Surrogate-model predictions

Formula  Space group  System  Functional  Result
zinc-blende CdTe  F-43m  Br on Te's site next to Y on Cd's site  estimated HSE06  binding energy of the complex (Br(Te)^{+} + Y(Cd)^{+} → (Br(Te)–Y(Cd))^{2+}, energy cost of separating the pair) -0.18 eV
α-Al2O3  R-3c  interstitial C next to interstitial Na  surrogate HSE06  binding energy of the complex (C(i)^{0} + Na(i)^{+} → (C(i)–Na(i))^{+}, energy cost of separating the pair) 0.53 eV
β-silicon nitride  P6_3/m  Se–Si defect pair (Se(N)–Si(N))  surrogate HSE06  binding energy of the complex (Se(N)^{+} + Si(N)^{+} → (Se(N)–Si(N))^{2+}, energy cost of separating the pair) -0.38 eV
monoclinic zirconium oxide  P2_1/c  As–Lu defect pair (As(Zr)–Lu(Zr))  surrogate HSE06  binding energy of the complex (Fermi level at the host's own trapped hole's level, energy cost of separating the pair) 0.31 eV
zinc-blende SiGe  F-43m  Sc on Si's site next to interstitial Na, an ordered alloy  ML-estimated HSE06  binding energy of the complex (EF = Ev + Eg/2, energy cost of separating the pair) 0.52 eV
indium(III) phosphide  -  Zn–Na defect pair (Zn(In)–Na(i))  ML-predicted HSE06  binding energy of the complex (p-type limit, EF = Ev, energy cost of separating the pair) 0.44 eV
beta-Ga2O3  C2/m  Lu on Ga's site next to interstitial O  surrogate HSE06  binding energy of the complex (Lu(Ga)^{0} + O(i)^{0} → (Lu(Ga)–O(i))^{0}, energy cost of separating the pair) 0.42 eV
c-indium sesquioxide  -  La–vacancy defect pair (La(In)–V(In))  ML-estimated HSE06  binding energy of the complex (n-type limit, EF = Ec, energy cost of separating the pair) 0.45 eV
C  Fd-3m  Pt on C's site next to interstitial Li  estimated HSE06  binding energy of the complex (Pt(C)^{-} + Li(i)^{0} → (Pt(C)–Li(i))^{-}, energy cost of separating the pair) 4.33 eV
zinc blende ZnS  -  Sb–vacancy defect pair (Sb(Zn)–V(Zn))  ML-estimated HSE06  binding energy of the complex (Sb(Zn)^{0} + V(Zn)^{2-} → (Sb(Zn)–V(Zn))^{2-}, energy cost of separating the pair) 0.32 eV
2H-molybdenum(IV) sulfide  -  Ge–W defect pair (Ge(Mo)–W(Mo))  estimated HSE06  binding energy of the complex (Ge(Mo)^{2-} + W(Mo)^{0} → (Ge(Mo)–W(Mo))^{2-}, energy cost of separating the pair) -0.18 eV
ordered Hf0.5Zr0.5O2  Pc  Lu–vacancy defect pair (Lu(Zr)–V(Zr)), ordered mixed crystal  estimated HSE06  binding energy of the complex (Lu(Zr)^{+} + V(Zr)^{0} → (Lu(Zr)–V(Zr))^{+}, energy cost of separating the pair) 1.1 eV